Surrogate-model predictions

* aluminum nitride (10-10) (P63mc)/BaAgSb (10-12) (P63/mmc) interface: estimated r2SCAN+rVV10 work of separation 1.3 J/m²
* cerium (111) in contact with sodium oxide (110): estimated r2SCAN+rVV10 (remark: this method failed a lab check: a work of adhesion's change between two substrates) work of separation 1.6 J/m²
* scandium diboride (11-20) (P6/mmm)/ThIr5 (10-10) (P6/mmm) interface: estimated r2SCAN+rVV10 work of separation 5.4 J/m²
* osmium (0001) (P63/mmc)/potassium magnesium fluoride (100) (Pm-3m) interface: estimated r2SCAN+rVV10 (remark: this method failed a lab check: work of separation) work of separation 0.6 J/m²
* scandium diboride (10-11) (P6/mmm)/MgPd (111) (Pm-3m) interface: estimated r2SCAN+rVV10 work of separation 2.7 J/m²
* P4/mbm Ta3B2(100) on Fm-3m NaBr(100): estimated r2SCAN+rVV10 (remark: this method failed a lab check: work of separation) work of separation 0.6 J/m²
* niobium disilicide (0001) (P6222)/cadmium selenide (0001)A (P63mc) interface: estimated r2SCAN+rVV10 (remark: this method failed a lab check: work of separation) work of separation 1.1 J/m²
* LiPb (11-20) (R-3m)/tin (110) (I41/amd) interface: estimated r2SCAN+rVV10 work of separation 1 J/m²
* Fm-3m TaN(100) on I41/amd TbVO4(110): estimated r2SCAN+rVV10 (remark: this method failed a lab check: work of separation) work of separation 1.6 J/m²
* titanium trialuminide (112) (I4/mmm)/zinc germanium nitride (010) (Pna21) interface: estimated r2SCAN+rVV10 (remark: this method failed a lab check: work of separation) work of separation 2.8 J/m²
* hafnium triselenide (001) (P21/m)/strontium titanate (100) (Pm-3m) interface: estimated r2SCAN+rVV10 work of separation 0.4 J/m²
* praseodymium oxyselenide (0001) (P-3m1)/barium telluride (100) (Fm-3m) interface: estimated r2SCAN+rVV10 work of separation 0.5 J/m²
* ZrRu (100) (Pm-3m)/CaZnF4 (001) (I41/a) interface: estimated r2SCAN+rVV10 (remark: this method failed a lab check: work of separation) work of separation 2.5 J/m²
* iridium (100) (Fm-3m)/nickel disilicide (111) (Fm-3m) interface: estimated r2SCAN+rVV10 work of separation 4.8 J/m²
* F-43m BeS(110) on C2/c Nb2O5(100): estimated r2SCAN+rVV10 work of separation 1.2 J/m²
* lanthanum borate (011) (Pnma)/platinum tetrafluoride (100) (Fdd2) interface: estimated r2SCAN+rVV10 work of separation 1 J/m²
* InGaSb2 (001) (P-4m2) [zincblende (100)]/cesium fluoride (100) (Fm-3m) interface: estimated r2SCAN+rVV10 work of separation 0.3 J/m²
* LaNi2 (111) (Fd-3m)/titanium diboride (10-11) (P6/mmm) interface: estimated r2SCAN+rVV10 work of separation 2.7 J/m²
* I-42d MgGeAs2(001) on I-4 Cu2ZnGeTe4(001): estimated r2SCAN+rVV10 work of separation 1.2 J/m²
* iron platinum (001) (P4/mmm)/strontium selenide (100) (Fm-3m) interface: estimated r2SCAN+rVV10 (remark: this method failed a lab check: work of separation) work of separation 1.2 J/m²
* Fm-3m Al(110) on Pnnm PtGe2(110): estimated r2SCAN+rVV10 work of separation 1.8 J/m²
* Ru5Si3 (110) (Pbam)/germanium telluride (111) (Fm-3m) interface: estimated r2SCAN+rVV10 (remark: this method failed a lab check: work of separation) work of separation 2.2 J/m²
* LiPd (0001) (P-6m2)/calcium sulfide (100) (Fm-3m) interface: estimated r2SCAN+rVV10 (remark: this method failed a lab check: work of separation) work of separation 0.9 J/m²
* ZrCoBi (110) (F-43m)/Ba2BiSbO6 (10-14) (R-3) interface: estimated r2SCAN+rVV10 work of separation 2.1 J/m²
* P4/mmm CuAu(101) on P213 RhSi(100): estimated r2SCAN+rVV10 work of separation 2.6 J/m²
* titanium diantimonide (112) (I4/mcm)/yttrium dihydride (111) (Fm-3m) interface: estimated r2SCAN+rVV10 work of separation 1.7 J/m²
* ytterbium disilicide (11-20) (P6/mmm)/indium (001) (I4/mmm) interface: estimated r2SCAN+rVV10 work of separation 1 J/m²
* CuZn (110) in contact with Sc-terminated scandium diboride (11−21): estimated r2SCAN+rVV10 (remark: this method has passed no lab check, and failed one on pairs that react) work of separation 2.1 J/m²
* Fd-3m ZrW2(100) on Fm-3m Cs2TeBr6(100): estimated r2SCAN+rVV10 (remark: this method failed a lab check: work of separation) work of separation 0.7 J/m²
* YNi2 (100) (Fd-3m)/iridium oxide (110) (P42/mnm) interface: estimated r2SCAN+rVV10 work of separation 4 J/m²
* Sr3SnO (100) (Pm-3m)/hafnium disilicide (010) (Cmcm) interface: estimated r2SCAN+rVV10 work of separation 2.2 J/m²
* P6/mmm NbB2(0001) on I-42d CuAlSe2(101): estimated r2SCAN+rVV10 (remark: this method failed a lab check: work of separation) work of separation 2.4 J/m²